A fitted model's guesses for real and hypothetical materials

1. monolayer SnO on Au(110): ML-r2SCAN+rVV10 unrelaxed work of separation W_sep 1.25 J/m²
2. HfN(100)/1L Bi2Se3: ML-r2SCAN+rVV10 unrelaxed work of separation W_sep 2.18 J/m²
3. Td-MoTe2/1L MoSSe (S side down): ML-r2SCAN+rVV10 unrelaxed work of separation W_sep 0.28 J/m²
4. Pd(100)/1L InSe: ML-r2SCAN+rVV10 unrelaxed work of separation W_sep 1.38 J/m²
5. monolayer Sb2Te3 on PdBi2: ML-r2SCAN+rVV10 unrelaxed work of separation W_sep 0.37 J/m²
6. monolayer α-In2Se3 (tetrahedral In down) on Ir(110): ML-r2SCAN+rVV10 unrelaxed work of separation W_sep 2.73 J/m²
7. PdTe2/1L PtTe2: ML-r2SCAN+rVV10 unrelaxed work of separation W_sep 0.43 J/m²
8. monolayer SnO on Rh(111): ML-r2SCAN+rVV10 unrelaxed work of separation W_sep 2.33 J/m²
9. Ni(100)/1L ZrSe2: ML-r2SCAN+rVV10 unrelaxed work of separation W_sep 1.55 J/m²
10. Sn(101)/1L MoSSe (S side down): ML-r2SCAN+rVV10 unrelaxed work of separation W_sep 0.41 J/m²
11. CoSi2(110)/1L MoSe2: ML-r2SCAN+rVV10 unrelaxed work of separation W_sep 0.66 J/m²
12. Pd(111)/1L ZrS2: ML-r2SCAN+rVV10 unrelaxed work of separation W_sep 1.60 J/m²
13. Mo(110)/1L MoSSe (S side down): ML-r2SCAN+rVV10 unrelaxed work of separation W_sep 1.95 J/m²
14. Td-MoTe2/1L phosphorene: ML-r2SCAN+rVV10 unrelaxed work of separation W_sep 0.30 J/m²
15. NbS2/1L TiS3: ML-r2SCAN+rVV10 unrelaxed work of separation W_sep 0.31 J/m²
16. HfSiS/1L PtS2: ML-r2SCAN+rVV10 unrelaxed work of separation W_sep 0.28 J/m²
17. Pd(100)/1L BiOBr: ML-r2SCAN+rVV10 unrelaxed work of separation W_sep 0.80 J/m²
18. Sb(01-12)/1L phosphorene: ML-r2SCAN+rVV10 unrelaxed work of separation W_sep 0.40 J/m²
19. monolayer PbI2 on Bi(01-12): ML-r2SCAN+rVV10 unrelaxed work of separation W_sep 0.22 J/m²
20. monolayer PtS2 on ZrN(100): ML-r2SCAN+rVV10 unrelaxed work of separation W_sep 2.12 J/m²
21. Ni(100)/1L GaTe: ML-r2SCAN+rVV10 unrelaxed work of separation W_sep 1.36 J/m²
22. monolayer WSSe (S side down) on HfTe2: ML-r2SCAN+rVV10 unrelaxed work of separation W_sep 0.26 J/m²
23. Ru(10-10)/1L HfS2: ML-r2SCAN+rVV10 unrelaxed work of separation W_sep 2.10 J/m²
24. HfSiS/1L MoSSe (Se side down): ML-r2SCAN+rVV10 unrelaxed work of separation W_sep 0.30 J/m²